Estimated by a model fitted to DFT

hafnium(IV) oxide (#29), complex of substitutional Cu on the Hf site and substitutional Se on the O site; surrogate HSE06 hybrid DFT (remark: shallow levels aren't counted); charge-state transition level (−1/−2) referenced to the VBM: 2.82 eV
4H-SiC (P63mc), Si on C's site next to a vacancy of C; ML-HSE06 hybrid DFT (remark: shallow levels aren't counted); charge-state transition level (+2/+1) referenced to the VBM: 1.49 eV